Wherever a method is named below, the value is a machine-learned estimate of what it would give, not a calculation or measurement. Some random noise has been added.

For the interfacial work of separation (both surfaces relaxed, impurity retained by the one that binds it more strongly) for Cr(110) on α-cristobalite-type SiO2(101) with a sheet density of 7.3e14 F atoms per cm² trapped beneath the film (remark: not checked against measurements), the ML-predicted r2SCAN value is 0.2 J/m2.
Note that the ML-predicted r2SCAN+rVV10 relaxed work of separation (impurity left on the energetically preferred surface) for Sn(100) on MoSi-ended Mo3Si(001) (A15 structure) with N at 1/3 monolayer coverage between them (remark: this method has passed no lab check, and failed one on pairs that react) is about 1.42 J/m2.
Note that the ML-predicted r2SCAN+rVV10 interfacial work of separation for ζ-Fe2N-type Mo2C(111) coated with Mg(0001), with H at 3/4 monolayer coverage at the boundary (remark: this method has passed no lab check, and failed one on pairs that react) is about 2.22 J/m².
For an overlayer of Ti(0001) on paratellurite-type TeO2(101) with 0.50 ML of Cl at the buried interface (remark: this method failed a lab check: a work of adhesion's change between two substrates), ML-predicted r2SCAN+rVV10 gives the separation energy per unit area (after relaxation, impurity kept on the side that minimizes the energy) as about 3.0 J/m2.
If you need the relaxed work of separation (cost per unit area of detaching the film, with the impurity on the more favourable face) for the Tl(0001)-on-SnO2-ended BaSnO3(001) (cubic perovskite structure) interface carrying F at 2.9 atoms per nm² (remark: not checked against measurements), ML-predicted r2SCAN gives 1.1 J/m2.
Q: What is the ML-predicted r2SCAN work of separation for an overlayer of Re(0001) on rutile-type TiO2(101) with a sheet density of 1.3e15 H atoms per cm² at the buried interface (remark: not checked against measurements)? A: 0.4 J/m².
The ML-predicted r2SCAN value of the interfacial work of separation (both surfaces relaxed, impurity retained by the one that binds it more strongly) for a film of Ir(111) on wurtzite-type ZnO(10-10) with 5.0e14 atoms/cm² of Cl at the interface (remark: not checked against measurements) is 0.15 J/m2.
Within ML-predicted r2SCAN+rVV10, the interfacial work of separation for the interface between Pb(001) and RhSi(110) (FeSi structure) containing 9.7 atoms of C per square nanometre (remark: this method has passed no lab check, and failed one on pairs that react) comes to about 1.1 J/m2.
The table lists the ML-predicted r2SCAN relaxed adhesion energy (work per area to split the interface, minimized over which surface keeps the impurity) for the W(110)/orthorhombic perovskite-type LaScO3(100) interface with S impurities at 1.1e15 cm⁻² (remark: not checked against measurements) as 0.1 J/m2.
Note that the ML-predicted r2SCAN relaxed separation work (lower of the values for leaving the impurity on the film or on the substrate) for TiN(001) on MnP-type NiGe(210) with 14.0 atoms of O per square nanometre where the two meet (remark: not checked against measurements) is about 0.73 J/m².
Our ML-predicted r2SCAN+rVV10 estimate of the relaxed adhesion energy (work per area to split the interface, minimized over which surface keeps the impurity) for the Sn(100)/CoSi2(111) (fluorite structure) boundary decorated with 10.7 atoms/nm² of S (remark: this method has passed no lab check, and failed one on pairs that react) is 0.90 J/m².
Modelling the interface between Au(001) and TaN-ended Ta2N(10-11) (ε-Fe2N structure) containing Cl at 1/3 monolayer coverage (remark: not checked against measurements) with ML-predicted r2SCAN, one finds that the work of separation is about 0.7 J/m2.
ML-predicted r2SCAN | the Ta(110)-on-MoSi2(001) (molybdenum disilicide structure) interface carrying 10.9 atoms of S per square nanometre (remark: not checked against measurements) | work of separation | 1.0 J/m2
With the ML-predicted r2SCAN functional, the relaxed interfacial work of separation for Si3N4(0001) (α-silicon nitride structure) covered first with Mn at 0.56 monolayer coverage and then with Ni(111) (remark: not checked against measurements) works out to 3.11 J/m2.
Property: relaxed interfacial work of separation; system: the Pb(001)-on-B-ended aluminium diboride-type NbB2(0001) interface carrying Cl at an areal density of 4.0 nm^-2 (remark: not checked against measurements); ML-predicted r2SCAN value: 0.75 J/m².
System: a layer of Pb(111) on a substrate of rutile-type MgF2(110) with a sheet density of 5.1e14 S atoms per cm² sandwiched between them (remark: not checked against measurements); functional: ML-predicted r2SCAN; impurity-modified work of separation: about 0.3 J/m2.
In ML-predicted r2SCAN+rVV10, the work of separation associated with the Cu(111)-on-MgF2(110) (rutile structure) interface carrying 6.7e14 atoms/cm² of P (remark: this method failed a lab check: a work of adhesion's change between two substrates) is 0.7 J/m².
The ML-predicted r2SCAN+rVV10 interfacial work of separation (both surfaces relaxed, impurity retained by the one that binds it more strongly) for Ni(001)/HfO2(001) (baddeleyite structure) with 5.7e14 S atoms per square centimetre between film and substrate (remark: this method failed a lab check: a work of adhesion's change between two substrates) is 0.48 J/m².
